ML estimates for real and hypothetical materials (not first-principles results):

SrSc4Al5 (P4/mmm), (211) surface plane
functional: ML-RPBE
adsorption energy of N by RPBE: -2.0 eV

Ce(111) on MgTiO3(0001) (ilmenite structure)
functional: ML-r²SCAN+rVV10
remark: this method failed a lab check
work of separation: 1.8 J/m²

single-layer PtTe2 on an Os(10-10) electrode
functional: ML-r²SCAN+rVV10 with HSE06 band edges
remark: this method failed a lab check
electron barrier: 1.1 eV

Ag2HgSiTe3S (Cm), V_Te
functional: ML-DD-RSH-CAM
remark: further charges may be stable
transition level above valence band (0/-1): 0.8 eV